Neural-network predictions for real and hypothetical materials (not calculations).

B20 GaPt
functional: ML-DFT-r2SCAN
room-temperature resistivity: 27.2 micro-ohm cm

In8Co6Re [R-3, #148]
functional: ML-DFT-r2SCAN
room-temperature resistivity: 71 micro-ohm cm

PdB [Amm2, #38]
functional: ML-DFT-r2SCAN
room-temperature resistivity: 14.5 micro-ohm cm

Zn2Y2LaSe [P1, #1]
functional: ML-DFT-r2SCAN
room-temperature resistivity: 125 micro-ohm cm

Ag8Mg8PrTb3 [P-4m2, #115]
functional: ML-DFT-r2SCAN
room-temperature resistivity: 31.7 micro-ohm cm

GaHfGe [Pnma, #62]
functional: ML-DFT-r2SCAN
room-temperature resistivity: 30.9 micro-ohm cm

CoYC2 [Cmcm, #63]
functional: ML-DFT-PBEsol
room-temperature resistivity: 33.6 micro-ohm cm

Ga2La4Ba2N [P2_1/c, #14]
functional: ML-DFT-r2SCAN
room-temperature resistivity: 267 micro-ohm cm

Ni5MgAs4 [C2, #5]
functional: ML-PBEsol + SOC
room-temperature resistivity: 45.9 micro-ohm cm

Ag7Pt3 [C2/m, #12]
functional: ML-DFT-r2SCAN
room-temperature resistivity: 3.73 micro-ohm cm

Ag2NiZn5Nb [I4/mmm, #139]
functional: ML-PBEsol + SOC
room-temperature resistivity: 18.9 micro-ohm cm

Ni3Co6Fe [P4/mmm, #123]
functional: ML-PBEsol + SOC
room-temperature resistivity: 3.14 micro-ohm cm

Zr20P9C3 [P63/mcm]
functional: ML-DFT-r2SCAN
room-temperature resistivity: 108 micro-ohm cm

WPtRuTa3 [Cmmm, #65]
functional: ML-DFT-r2SCAN
room-temperature resistivity: 27.4 micro-ohm cm

V2Mn6Lu3Gd [P-3m1, #164]
functional: ML-DFT-r2SCAN
room-temperature resistivity: 73 micro-ohm cm

Zn8La4Cu [I4mm, #107]
functional: ML-DFT-PBEsol
room-temperature resistivity: 107 micro-ohm cm

Ga4InAg8 [C2/m, #12]
functional: ML-PBEsol + SOC
room-temperature resistivity: 14.5 micro-ohm cm

LaMo2Ge2C [P4/mmm]
functional: ML-DFT-r2SCAN
room-temperature resistivity: 53 micro-ohm cm

Ga3Ni3In [R-3, #148]
functional: ML-DFT-r2SCAN
room-temperature resistivity: 17.9 micro-ohm cm

Ga2AlNi2Pr [Cmmm, #65]
functional: ML-DFT-r2SCAN
room-temperature resistivity: 18.0 micro-ohm cm

GeTe2 [P-3m1, #164]
functional: ML-PBEsol + SOC
room-temperature resistivity: 34.0 micro-ohm cm

ZnAl2 [I4/mmm, #139]
functional: ML-DFT-PBEsol
room-temperature resistivity: 4.62 micro-ohm cm

TiPt2 [Cmcm]
functional: ML-DFT-r2SCAN
room-temperature resistivity: 27.0 micro-ohm cm

Ge2Hg7 [P1, #1]
functional: ML-DFT-r2SCAN
room-temperature resistivity: 69 micro-ohm cm